These calculated values have been blurred a little, so none is exact

{"formula": "4H-SiC", "case": "B_Si–Cl_C center", "xc": "approximate HSE06 hybrid DFT", "binding energy (positive if they attract) (B_Si(-1) + Cl_C(+3) → B_Si–Cl_C(+2)) [eV]": 3.28}
{"formula": "wurtzite GaN", "sg": "P63mc", "case": "F on N's site next to Li on Ga's site", "xc": "approximate HSE06 hybrid DFT", "binding energy (positive if they attract) (F_N(+2) + Li_Ga(-2) → F_N–Li_Ga(0)) [eV]": 3.34}